Please note that all values here are machine-learned estimates of the indicated method's results, not actual calculations or measurements. Some random noise has been added.

What does ML-estimated HSE06 give for the neutral-state binding energy of one Ge atom in place of a host Si atom directly beside the C_O substitutional defect in SiO2 (P3221)? 0.3 eV.
Based on ML-estimated HSE06, the binding energy (energy released when two neutral defects form a neutral pair) for a single Na atom replacing Ge and one Na atom in place of a host Si atom on neighbouring sites in SiGe, ordered as zinc blende (the real alloy is random) is estimated at about 2.3 eV.
In the ML-estimated r2SCAN description of substitutional Sb sitting between the PdSi (MnP type) film and the Si(110) surface (remark: an idealized interface), the segregation energy per dopant atom is -1.1 eV.
Turning to the W_i defect at the buried interface of IrSn (relaxed from COD 1522618)-covered Ge(001) (remark: an idealized interface), the ML-estimated r2SCAN interface segregation energy amounts to -3.0 eV.
For the Sc5Sn3/Si(001) interface with the N_Si substitutional defect (remark: an idealized interface), the interface segregation energy (lowest-energy interface site minus semiconductor bulk site) at the ML-estimated r2SCAN level of theory is about -2.93 eV.
ML-estimated HSE06 predicts the complex binding energy (sum of the two neutral formation energies minus that of the neutral pair) for Pd substituting for Hf and C occupying one O site side by side in Hf0.5Zr0.5O2 in hafnia's polar orthorhombic form, with Hf and Zr in alternate (001) planes to be about 2.68 eV.
In this work, the relaxed film-substrate work of separation for Al(111) on antifluorite-type Li2O(111) with Cl at an areal density of 6.3 nm^-2 where the two meet (remark: this method failed a lab check: a work of adhesion's change between two substrates) at the ML-estimated r2SCAN+rVV10 level is about 0.5 J/m².
In the ML-estimated HSE06 description of a vacancy left by a missing O atom in cuprite Cu2O after capturing the Nb interstitial, the binding energy (drop in energy from two distant neutral defects to one neutral pair) is about 0.8 eV.
Note on the Mn_i defect at the boundary between SiGe(001) and a film of TiSi (remark: an idealized interface): segregation energy per dopant atom with ML-estimated r2SCAN is -3.2 eV.
We report the ML-estimated r2SCAN best-site segregation energy for an interstitial Zn atom at the interface of SiGe(001) with an overlayer of C49-TiSi2 (remark: an idealized interface) as -1.9 eV.
If ML-estimated HSE06 is used for the Pt interstitial added to the Ge4V complex in silicon, the resulting trap binding energy (last interstitial only, all species neutral, positive if trapped) is 4.0 eV.
Note on an interface between Mo3Ge and Si(001) containing substitutional Sn on the Si site (remark: an idealized interface): bulk-to-interface segregation energy with ML-estimated r2SCAN is -0.6 eV.
